crystal, space group, method, energy separation to the next valence band of the same spin [eV]
Pd2RuCl8 (palladium ruthenium chloride), C2/m, ML-r²SCAN, 0.081